{"formula": "HoRhSi", "sg": "Pnma", "xc": "ML-r2SCAN", "ωp [eV]": 3.12}
{"formula": "Y2Al3Bi3", "sg": "P-62m", "xc": "ML-r²SCAN+rVV10", "ωp [eV]": 2.86}
{"formula": "K2Ba7Ge7F8", "sg": "P-6m2", "xc": "ML-r2SCAN", "ωp [eV]": 1.40}
{"formula": "LaY5Ag3Sn2I", "sg": "P21/m", "xc": "ML-r2SCAN", "ωp [eV]": 1.87}
{"formula": "BeTiCu", "sg": "Pnma", "xc": "ML-r2SCAN", "ωp [eV]": 2.91}
{"formula": "SrPdAgZn", "sg": "R3m", "xc": "ML-r2SCAN", "ωp [eV]": 5.50}
{"formula": "LaZn6GeSi3", "sg": "P-6m2", "xc": "ML-r2SCAN", "ωp [eV]": 4.18}
{"formula": "Ti3NiB7", "sg": "Cmcm", "xc": "ML-r2SCAN", "ωp [eV]": 2.94}
{"formula": "Re3As7", "sg": "Im-3m", "xc": "ML-r2SCAN", "ωp [eV]": 1.95}
{"formula": "Y8Ni2Ru", "sg": "C2/m", "xc": "ML-r2SCAN", "ωp [eV]": 1.99}
{"formula": "ErFeB4", "sg": "Pbam", "xc": "ML-r2SCAN", "ωp [eV]": 2.15}
{"formula": "Na6MnN3", "sg": "P63/mcm", "xc": "ML-r2SCAN", "r2SCAN plasma frequency [eV]": 1.57}